# Properties predicted by machine learning for possibly hypothetical materials (not first-principles results)

FeCo2Pt2 (R3c, #161) / ML-r2SCAN meta-GGA / transverse sound speed: 2.4 km/s
V5Nb4Au (P4/mmm) / ML-r2SCAN meta-GGA / transverse sound speed: 2.3 km/s